Learned estimates of DFT results for known or invented materials (not calculations)

non-crystalline Sn₀.₁Sb₀.₅₇Te₀.₃₃ | ML-r2SCAN+rVV10 (remark: a learned potential made the glass) | formation energy 0.03 eV/atom
amorphous Sb8Ga8Ge22Se21Te41 | ML-r2SCAN+D3 (remark: a learned potential made the glass) | estimated gap without tail states 1.14 eV